Estimates, from a fitted model

# ML-estimated band gap [eV]; ML-estimated hardness [GPa]; ML-estimated point of fusion [K]; ML-estimated compression modulus [GPa]
Al0.1391In0.788Te is 0.72, 1.34, 940, 27.0
CaO6S2Sr is 5.69, 3.39, 1200, 52
Cu2ZnSn0.54Si0.46S4 is 1.97, 3.59, 1300, 81
Ag2EuS4Si is 2.27, 1.97, 1300, 51
In1.52Ga0.48HgSe4 is 1.55, 1.72, 1100, 35.7
KCuBr3 is 1.83, 0.73, 670, 15.2
Rb0.97K0.03PSe6 is 2.16, 1.00, 680, 14.1
NaSm(TeO3)2 is 3.71, 3.72, 1200, 46.3
KIO2Br2 is 3.05, 0.66, 540, 14.6
BaAs5AuO15 is 2.96, 4.81, 1000, 46.3
Te0.2S0.8 is 2.00, 0.95, 500, 13.3
Ba4Li2Fe6SnS13 is 0.81, 2.45, 1400, 43.9
MnCr1.6V0.4Se4 is 0.85, 3.35, 1400, 69
PtS0.3Se0.7 is 0.85, 3.53, 1400, 118
Y2ClIO2 is 4.99, 3.35, 1600, 38.9
KB1.8Al1.2P2S10 is 3.42, 2.52, 820, 18.6
Rb2AgAsS4 is 2.16, 1.02, 830, 19.7
Sn2B8TeS17 is 2.30, 2.46, 810, 18.2
SrHf0.34Ti0.66O3 is 3.33, 10.1, 2400, 160
ScRb0.03Tl0.97Te2 [No. 166] is 0.65, 1.53, 1400, 34.6
S0.1Ag1.9SeO3 is 2.97, 1.74, 800, 48.5
Au2Ag2Y0.04Tb1.96S3Cl8 is 2.49, 1.08, 720, 28.8
Tl3Ta2AsTe11 is 0.42, 1.16, 880, 24.0
Gd2Sn1.9Ti0.1O7 is 4.89, 12.0, 2200, 194